V2BiO5 [C2/c] by ML-r2SCAN+U → hole mass 2.80 m_e
Cd2K2Si2O7 [P-31m] by ML-DFT-r2SCAN → hole mass 2.31 m_e
Sr8Sb5Br [I-4] by ML-r2SCAN+rVV10 → hole mass 0.61 m_e
VLi2NaSe4 [I-42m] by ML-DFT-r2SCAN → hole mass 1.39 m_e
Ni3CuO4 [P4_122] by ML-r2SCAN+U → hole mass 2.66 m_e
Mg2Ni6PdPt3O16 [P21/m] by ML-r2SCAN+U → hole mass 3.17 m_e
Tl2RaS2 [R-3m] by ML-r2SCAN+rVV10 → hole mass 0.55 m_e
Tl5Mg2CaF13 [C2/c] by ML-DFT-r2SCAN → hole mass 4.2 m_e
VAgTl2Cl6 [C2/m] by ML-r2SCAN+U → hole mass 4.9 m_e
Cs2Rh2USe6 [C2/m] by ML-r2SCAN+rVV10 → hole mass 10.7 m_e
Fe2CuO2(BO3) [Pbam] by ML-r2SCAN+U → hole mass 6.5 m_e
VPO4·H2O [C2/c] by ML-r2SCAN+U → hole mass 6.1 m_e
WFeLiO4Cl [P2_1/m] by ML-r2SCAN+U → hole mass 18.2 m_e
ordered KNa0.5Li0.5MgS2 [P-1] by ML-r2SCAN+rVV10 → hole mass 2.61 m_e
Ba2Ti3Ge8O22 [Pnnm] by ML-DFT-r2SCAN → hole mass 10.4 m_e
NbMnSbO6 [P2_1/m] by ML-r2SCAN+U → hole mass 9.6 m_e